Machine-learning estimates, not calculations

At the surrogate HSE06 level, Sr occupying one Mg site and substitutional N on the O site on neighbouring sites in MgO (Fm-3m) shows a binding energy (positive if they attract) (Fermi level at the conduction band's bottom) of -0.07 eV.

At the ML-estimated HSE06 level, As on O's site next to Fe on Al's site in theta-Al2O3 shows a binding energy at E_F = the valence band's top of 0.34 eV.

At the ML-predicted HSE06 level, the F-on-N substitution and the Si_B substitutional defect on neighbouring sites in bulk hexagonal BN shows a neutral binding energy of 2.46 eV.

At the ML-predicted HSE06 level, a single H interstitial next to the Li-on-Mo substitution in bulk 2H-MoS2 shows a binding energy, neutral complex from neutral partners of 2.14 eV.

At the estimated HSE06 level, a complex of nitrogen in place of one oxygen atom and a hafnium vacancy in Hf0.5Zr0.5O2 in hafnia's polar orthorhombic form, with Hf and Zr in alternate (001) planes shows a pair binding energy at total charge -1 of 3.63 eV.

According to ML-estimated HSE06, a nearest-neighbor pair of Zn substituting for In and an Y_In substitution in bixbyite In2O3 (Ia-3) has a binding energy (positive if they attract) (between neutral defects) of 0.16 eV.

At the ML-predicted HSE06 level, the C_O-Li_i complex in orthorhombic Si2N2O shows a binding energy (positive if they attract) (between neutral defects) of 4.2 eV.

At the ML-predicted HSE06 level, substitutional Si on the N site directly beside the Ga_N substitutional defect in β-Si3N4 shows an energy lowering upon pairing, Ga_N(0) + Si_N(+1) → Ga_N–Si_N(+1) of 1.37 eV.

At the surrogate HSE06 level, the nearest-neighbour configuration of the C_i defect and a single Fe interstitial in rutile SnO2 shows a binding energy for E_F pinned at the conduction band's bottom of 1.33 eV.

At the ML-HSE06 level, the Ge-on-Zn substitution in the first coordination shell of the Se_i defect in cubic ZnSe shows a neutral binding energy of 0.76 eV.

According to ML-HSE06, substitutional nitrogen on the oxygen sublattice beside an In_Zr substitution in m-ZrO2 has a binding energy when E_F lies at the host's own trapped hole's level of 1.26 eV.

According to ML-HSE06, the Na interstitial next to the Cu_i defect in monoclinic HfO2 has a binding energy of the complex formed via Cu_i(-1) + Na_i(-1) → Cu_i–Na_i(-2) of 0.33 eV.

At the surrogate HSE06 level, S on Ge's site next to Zn on Ge's site in germanium shows a reaction energy gain for S_Ge(+2) + Zn_Ge(-2) → S_Ge–Zn_Ge(0) of 1.73 eV.

According to surrogate HSE06, a Cr atom at an interstitial site beside Li on the Ga site in wurtzite GaN has a charge-conserving binding energy for Li_Ga(-1) + Cr_i(+3) → Li_Ga–Cr_i(+2) of 3.66 eV.

At the surrogate HSE06 level, As at a site normally held by Ge and C occupying one Si site side by side in zinc-blende SiGe (F-43m) (an ordered alloy) shows a binding energy at E_F = the conduction band's bottom of 0.19 eV.

According to ML-HSE06, the Be-on-La substitution paired with Ta substituting for La at nearest-neighbour distance in hexagonal La2O3 has a binding energy (positive if they attract) (Be_La(-2) + Ta_La(-2) → Be_La–Ta_La(-4)) of 0.26 eV.

At the surrogate HSE06 level, the 1NN complex of Ca occupying one Y site with Ba at a site normally held by Y in cubic Y2O3 shows a complex binding energy for total charge 0 of 0.76 eV.

According to ML-HSE06, the nearest-neighbour pair of an extra O atom between lattice sites and the Br_O substitutional defect in beta-Ga2O3 (C2/m) has a complex binding energy with E_F at the conduction band's bottom of 1.55 eV.

At the estimated HSE06 level, a N_C substitution next to substitutional selenium on the carbon sublattice in 3C-SiC shows a binding energy of the +2 complex of -0.45 eV.

At the surrogate HSE06 level, fluorine substituting for phosphorus next to zinc at an indium site in zinc-blende InP shows a binding energy (positive if they attract) (between neutral defects) of 1.68 eV.

At the ML-predicted HSE06 level, Sn on the Ga sublattice with the Ag_Ga substitutional defect as its nearest neighbour in zinc-blende GaAs (F-43m) shows a binding energy at E_F = the conduction band's bottom of 0.55 eV.

At the ML-estimated hybrid DFT (HSE06) level, As on Ca's site next to interstitial vanadium (V, which isn't a vacancy) in CaF2 (Fm-3m) shows a binding energy (positive if they attract) (As_Ca(+1) + vanadium_i(+1) → As_Ca–vanadium_i(+2)) of 1.05 eV.

According to ML-predicted HSE06 hybrid DFT, the vanadium interstitial complexed with the Cu interstitial in low quartz (SiO2) has a binding energy E_b (Cu_{i}^{-1} + vanadium_{i}^{+1} -> (Cu_{i}-vanadium_{i})^{0}, energy released on pairing) of 2.49 eV.

At the ML-predicted HSE06 level, the Mg_Ce-Sn_Ce complex in fluorite CeO2 shows an energy released by the reaction Mg_Ce(-2) + Sn_Ce(-1) → Mg_Ce–Sn_Ce(-3) of 0.09 eV.